{"compound": "CoIn7V8O28", "space_group": "P1, #1", "method": "ML-r2SCAN+U", "maximum phonon wavenumber [1/cm]": 918}